Within ML-PBEsol, PbRu2O4 [I41/a] is found to have a bulk modulus B0 of 137 GPa. Within ML-r2SCAN, Ti29NbN31 [P3m1] is found to have a bulk modulus B0 of 294 GPa. Within ML-r2SCAN, Ti3O3N2 [Cmc21] is found to have a bulk modulus B0 of 198 GPa. Within ML-r2SCAN, Sc6RhCu5 [Cmmm] is found to have a bulk modulus B0 of 103 GPa. Ca2Mg7Fe6Ag10Sb [Pm] was studied in ML-r2SCAN, where its bulk modulus B0 equals 71 GPa. LaPt5Ge3 [Cmc21] was studied in ML-r2SCAN, where its bulk modulus B0 equals 157 GPa. Within ML-r2SCAN+rVV10, HfIrSiTe6 [P2/m] is found to have a bulk modulus B0 of 33.2 GPa. Y2NbRuSi2 [P-4m2] was studied in ML-PBEsol, where its bulk modulus B0 equals 113 GPa. La2CuGa3 [Pmm2] was studied in ML-r2SCAN, where its bulk modulus B0 equals 69 GPa. Co5InSn6 [P3121] was studied in ML-r2SCAN, where its bulk modulus B0 equals 105 GPa. Within ML-r2SCAN, La2Al5IrRh10 [C2/m] is found to have a bulk modulus B0 of 169 GPa. Within ML-r2SCAN, Zn12P7Se2 [P1] is found to have a bulk modulus B0 of 73 GPa. Within ML-r2SCAN, Gd2NiRu3 [R-3m] is found to have a bulk modulus B0 of 159 GPa. Within ML-r2SCAN, Y2PdCuAl4 [Amm2] is found to have a bulk modulus B0 of 96 GPa. Bi3Rh2Fe2Sn4 [P-3m1] was studied in ML-r2SCAN, where its bulk modulus B0 equals 79 GPa. NaAuV2S4 [P-3m1] was studied in ML-r2SCAN, where its bulk modulus B0 equals 71 GPa.